# Neural-network predictions for materials that may not exist

LiBr (110)/Ba₂CaWO₆ (112) interface | ML-r2SCAN+rVV10 with HSE06 band edges | hole barrier from LiBr into Ba₂CaWO₆: 0.36 eV
cubic HfO₂ (111)/RuGa₂ (010) interface | ML-r2SCAN+rVV10 with HSE06 band edges | hole barrier from HfO₂ into RuGa₂: -3.72 eV
CaSO₄ (100)/CaMg₂N₂ (10-11) interface | ML-r2SCAN+rVV10 with HSE06 band edges | hole barrier from CaSO₄ into CaMg₂N₂: -4.52 eV
InNbO₄ (110)/InP (110) interface | ML-r2SCAN+rVV10 with HSE06 band edges | hole barrier from InNbO₄ into InP: -2.61 eV
R-3c Ga2O3(0001) on Immm Sr2PdO3(101) | ML-r2SCAN+rVV10 with HSE06 band edges | hole barrier from Ga₂O₃ into Sr₂PdO₃: -2.05 eV
R3m InSe(0001) on Immm Na2PtO2(001) | ML-r2SCAN+rVV10 with HSE06 band edges | hole barrier from InSe into Na₂PtO₂: -0.69 eV
BaZrN₂ (001)/LiBr (110) interface, lattice match 3 | ML-r2SCAN+rVV10 with HSE06 band edges | hole barrier from BaZrN₂ into LiBr: 2.95 eV
CdCl₂ (0001)/SnO₂ (100) interface | ML-r2SCAN+rVV10 with HSE06 band edges | hole barrier from CdCl₂ into SnO₂: 0.34 eV
AlInP₂ (001) [zincblende (100)]/Si (100) interface | ML-r2SCAN+rVV10 with HSE06 band edges | hole barrier from AlInP₂ into Si: -0.62 eV
CdCl₂ (0001)/Ag₂BaSnS₄ (010) interface | ML-r2SCAN+rVV10 with HSE06 band edges | hole barrier from CdCl₂ into Ag₂BaSnS₄: -3.51 eV
Fm-3m CaF2(110) on I-43d Bi4Ge3O12(100) | ML-r2SCAN+rVV10 with HSE06 band edges | hole barrier from CaF₂ into Bi₄Ge₃O₁₂: -2.02 eV
Ba₃V₂O₈ (01-12)/tetragonal SiSe₂ (100) interface, lattice match 3 | ML-r2SCAN+rVV10 with HSE06 band edges | hole barrier from Ba₃V₂O₈ into SiSe₂: -1.48 eV